Surrogate-model predictions

1. Co(0001) in contact with W2C(101): estimated r2SCAN+rVV10 (remark: this method has passed no lab check, and failed one on pairs that react) work of interfacial separation per unit area 4.45 J/m^2
2. NbB(111) deposited on MoGe2(001): estimated r2SCAN+rVV10 interface separation energy 3.72 J/m^2
3. Ti2InN(0001) deposited on Sc2O2S(0001): estimated r2SCAN+rVV10 (remark: this method failed a lab check: work of separation) interface separation energy 2.23 J/m^2
4. Ac(100) deposited on Zr3Te(100): estimated r2SCAN+rVV10 interface separation energy 2.16 J/m^2
5. Nb5Te4(100) deposited on YGa2(11-20): estimated r2SCAN+rVV10 interface separation energy 0.97 J/m^2
6. P63/mmc Mg(0001) on Pm-3m YAg(111): estimated r2SCAN+rVV10 interface separation energy 1.79 J/m^2
7. Co2MnSi(111) deposited on hexagonal MoTe2(0001): estimated r2SCAN+rVV10 (remark: this method failed a lab check: work of separation) interface separation energy 1.48 J/m^2
8. Sc2C(01-11) deposited on fcc Co(100): estimated r2SCAN+rVV10 interface separation energy 3.19 J/m^2
9. YAg(111) deposited on Ra(110): estimated r2SCAN+rVV10 interface separation energy 1.24 J/m^2
10. P-4m2 HgCdTe2(100) [zincblende (110)] on R-3 MgPdF6(01-12): estimated r2SCAN+rVV10 interface separation energy 0.56 J/m^2
11. P63/mmc Ru(0001) on Pm-3m Ti3InN(100): estimated r2SCAN+rVV10 interface separation energy 4.53 J/m^2
12. F-43m CuBr(110) on Fd-3m MgAl2O4(100): estimated r2SCAN+rVV10 interface separation energy 0.65 J/m^2
13. NiFe2O4(100) [spinel (110)] deposited on CoCr2O4(110): estimated r2SCAN+rVV10 interface separation energy 3.87 J/m^2
14. BaSnO3(110) deposited on SrCl2(111): estimated r2SCAN+rVV10 interface separation energy 0.92 J/m^2
15. TiAl(101) in contact with BeO(10−10): estimated r2SCAN+rVV10 (remark: this method failed a lab check: a work of adhesion's change between two substrates) work of interfacial separation per unit area 0.72 J/m^2
16. ScRh3(111) deposited on LaCu2(0001): estimated r2SCAN+rVV10 interface separation energy 3.3 J/m^2
17. TmTl(110) deposited on cubic GaN(110): estimated r2SCAN+rVV10 (remark: this method failed a lab check: work of separation) interface separation energy 2.18 J/m^2
18. ferroelectric orthorhombic HfO2(210) deposited on InF3(01-12): estimated r2SCAN+rVV10 interface separation energy 1.63 J/m^2
19. TiN(100) deposited on PdHg(101): estimated r2SCAN+rVV10 interface separation energy 1.5 J/m^2
20. Ag(110) deposited on Rb2PtCl6(111): estimated r2SCAN+rVV10 (remark: this method failed a lab check: work of separation) interface separation energy 0.69 J/m^2
21. Pnma TiB(001) on Fm-3m RbCl(110): estimated r2SCAN+rVV10 (remark: this method failed a lab check: work of separation) interface separation energy 0.77 J/m^2
22. V5Si3(100) deposited on CaO(100): estimated r2SCAN+rVV10 (remark: this method failed a lab check: work of separation) interface separation energy 2.53 J/m^2
23. CaZrO3(100) deposited on PdS2(001): estimated r2SCAN+rVV10 interface separation energy 0.47 J/m^2
24. SrSn(001) deposited on NbAs(101): estimated r2SCAN+rVV10 interface separation energy 1.61 J/m^2